Machine-learning estimates, not calculations

1. YPd<sub>3</sub>(111) deposited on Ir(111): ML-estimated r²SCAN+rVV10 work of separation per unit area 3.84 J/m²
2. Al(111) deposited on KMgH<sub>3</sub>(100): ML-estimated r²SCAN+rVV10 (remark: this method failed a lab check: work of separation) work of separation per unit area 0.44 J/m²
3. P63/mmc Be(0001) on Fd-3m Mg2GeO4(111): ML-estimated r²SCAN+rVV10 (remark: this method failed a lab check: work of separation) work of separation per unit area 2.09 J/m²
4. Ru(0001) on BN(0001) (layered boron nitride structure): ML-estimated r²SCAN+rVV10 (remark: this method failed its lab check) interface separation energy 0.55 J/m²
5. R-3 BaSnF6(10-10) on Pna21 ZnSiN2(010): ML-estimated r²SCAN+rVV10 work of separation per unit area 1.65 J/m²
6. RbTmO<sub>2</sub>(10-14) deposited on WS<sub>2</sub>(0001): ML-estimated r²SCAN+rVV10 work of separation per unit area 0.42 J/m²
7. bcc W(100) deposited on YbSi<sub>2</sub>(10-11): ML-estimated r²SCAN+rVV10 work of separation per unit area 3.89 J/m²
8. ZrH<sub>2</sub>(101) deposited on trigonal SiO<sub>2</sub>(10-10): ML-estimated r²SCAN+rVV10 (remark: this method failed a lab check: work of separation) work of separation per unit area 2.45 J/m²